These calculated values have been blurred a little, so none is exact.

Turning to 1L-ZrSe2/1L-HfS2, the approximate r2SCAN+rVV10 with HSE06 band edges electron barrier from the lower sheet into the upper amounts to 0.4 eV.
Approximate r2SCAN+rVV10 with HSE06 band edges predicts the electron barrier from the lower sheet into the upper for HfNCl on MoS2 to be 0.5 eV.
Our approximate r2SCAN+rVV10 with HSE06 band edges estimate of the electron barrier from the lower sheet into the upper for 1L-antimonene/1L-PtTe2 is 0.06 eV.
As for 1L-Ca(OH)2/1L-PtSe2, the electron barrier from the lower sheet into the upper with approximate r2SCAN+rVV10 with HSE06 band edges comes out at about 2.4 eV.
Method: approximate r2SCAN+rVV10 with HSE06 band edges; property: electron barrier from the lower sheet into the upper; structure: 1L-GaS/1L-Mo0.25W0.75Se2; value: about 0.2 eV.
For 1L-ZrNI/1L-HfS2, approximate r2SCAN+rVV10 with HSE06 band edges gives the electron barrier from the lower sheet into the upper as 0.18 eV.
In the approximate r2SCAN+rVV10 with HSE06 band edges description of 1L-WSeS/1L-PtSe2, the electron barrier from the lower sheet into the upper is -0.20 eV.
With approximate r2SCAN+rVV10 with HSE06 band edges, the electron barrier from the lower sheet into the upper for 1L-Mo0.5W0.5Te2/1L-PtTe2 is 0.6 eV.
Density functional theory with approximate r2SCAN+rVV10 with HSE06 band edges puts the electron barrier from the lower sheet into the upper for 1L-WSeS/1L-MoSSe at -0.29 eV.
The entry for 1L-ZrS2/1L-MoTe2 (remark: unreliable, as it has next to no gap) records the approximate r2SCAN+rVV10 with HSE06 band edges electron barrier from the lower sheet into the upper as about -1.39 eV.
Method: approximate r2SCAN+rVV10 with HSE06 band edges; property: electron barrier from the lower sheet into the upper; structure: TeO2 on BiOI; value: about 2.2 eV.
The approximate r2SCAN+rVV10 with HSE06 band edges data give the electron barrier from the lower sheet into the upper for Mg(OH)2 on ZrSSe (remark: unreliable, as it has next to no gap) as 3.5 eV.
For 1L-GeI2/1L-HfS3, the electron barrier from the lower sheet into the upper expected from approximate r2SCAN+rVV10 with HSE06 band edges is 0.75 eV.
